# ML estimates for materials that may not exist

We ran ML-r2SCAN shifted to the HSE06 gap on HfNb(PO4)3 [R3c] and found that its efficiency of an ideal solar cell 0.5 μm thick by direct absorption is 0 %.
We ran ML-r2SCAN+SOC on the rubidium magnesium cadmium fluoride Rb3Mg2CdF9 [P-3m1] and found that its r2SCAN gap with the coupling is 6.3 eV.